Machine-learning estimates, not calculations

| compound | functional | remark | work of separation [J/m²] |
|---|---|---|---|
| La(001) bonded to MgB-ended MgB<sub>2</sub>(10−14) | ML-r2SCAN+rVV10 | this method has passed no lab check, and failed one on pairs that react | 2.39 |
| orthorhombic NdScO<sub>3</sub>(100) with a hexagonal Zr(0001) overlayer | ML-r2SCAN+rVV10 | this method failed a lab check: work of separation | 2.31 |